Estimates, from a fitted model

Columns: ML-estimated atomic volume [Å³ per atom]; ML-estimated formation enthalpy [eV/atom]; ML-estimated coefficient of thermal conductivity [W/(m K)]; ML-estimated polycrystalline Young's modulus [gigapascals]; ML-estimated isotropic shear modulus [GPa]
SmIrO3 = 11.98, -2.3, 5.2, 189, 74
H4N2NdO7P6 = 13.04, -1.7, 1.90, 48.4, 19
AgBO8S2 = 12.37, -1.5, 1.66, 43.4, 17
Ag8K3S6 = 22.4, -0.50, 0.481, 37.5, 14
orthorhombic EuRhTe4 [Cmcm, No. 63] = 27.5, -0.79, 3.12, 54, 21